Compound  Symmetry  Theory  Hole eff. mass [m₀]
Tl2Sc2US6 (thallium scandium uranium sulfide)  C2/m, No. 12  ML-r²SCAN+rVV10  11.4
Lu2HfO4S  R-3m, No. 166  ML-r2SCAN meta-GGA  1.00
Y2CuMnO5 (yttrium copper manganese oxide)  Pmn2_1, No. 31  ML-r²SCAN+U  4.8
Sr2Ir(O2)F4·H2O  P21/c  ML-r2SCAN meta-GGA  15.0
La2WO6 (lanthanum tungsten oxide)  I4_1/acd, No. 142  ML-r2SCAN meta-GGA  2.74
HfW3(PO4)6  R3  ML-r²SCAN+U  16.8
SrZnTeO6  C222_1, No. 20  ML-r²SCAN+U  5.5
KSrBr3 (potassium strontium bromide)  Pnma, No. 62  ML-r²SCAN+rVV10  5.6
GaVF5  C2/c  ML-r²SCAN+U  20.9
AgGaCr2O8 (silver gallium chromium oxide)  C2/m, No. 12  ML-r2SCAN meta-GGA  4.1
Ag2CaBr4  Pbam  ML-r²SCAN+rVV10  1.69
CsAuTe (cesium gold telluride)  R-3, No. 148  ML-r²SCAN+rVV10  0.85
Cs2PtSb2 (cesium platinum antimonide)  Cmcm, No. 63  ML-r²SCAN+rVV10  1.48
ordered Hg0.8Zn0.2Br2  R-3m, No. 166  ML-r²SCAN+rVV10  2.65
C8H11N5O3  P-1, No. 2  ML-r²SCAN+rVV10  8.6
apatite-type Sr5(VO4)3Br  -  ML-r2SCAN meta-GGA  9.5